AuSnO3 (Cmmm) by ML-HSE06 → predicted band-gap energy 0.00 eV
RuSnLa2O6 (#87) by ML-PBEsol+U (remark: without LO-TO splitting) → maximum zone-center phonon frequency (no LO-TO splitting) 648 1/cm
CaBe2N2 (I4/mcm), (112) surface by ML-r2SCAN → VBM depth below vacuum 4.00 eV
Sc3C (011) surface (#71) by ML-r²SCAN+rVV10 → WF 3.27 eV
crystalline MoRu in contact with HfO2 by ML-r2SCAN (remark: a learned potential made the glass; this method failed a lab check) → effective work function of the metal on the dielectric 4.21 eV
junction between MgTe and InSb, coherently strained to (001)-oriented CdTe by ML-HSE06 with spin–orbit coupling (remark: this method failed a lab check) → VBO (MgTe − InSb) -1.43 eV
eta-Zn3Ti3O by ML-r2SCAN → shear modulus 96 GPa
Sc3Hf2ZrC6 (C2/m) by ML-r2SCAN → B0 199 GPa
BaTi(HPO3)2 (Cmc21), neutral H vacancy, H-rich by ML-r²SCAN+U → ΔEf 1.50 eV
BeO2 (#205) by ML-r²SCANh → static dielectric constant 8.2
VS2/1L-SnS contact by ML-r²SCAN+rVV10 with HSE06 band edges (remark: this method failed a lab check) → Schottky barrier to the conduction band 1.83 eV
Cr2N (0001) surface (#194) by ML-r2SCAN → surface energy 2.46 J m-2